# Predictions of a model fitted to DFT for known or invented materials

When monoclinic Ca2UHfN4 [P2/m] is calculated with ML-r²SCAN, the Young modulus is 266 GPa.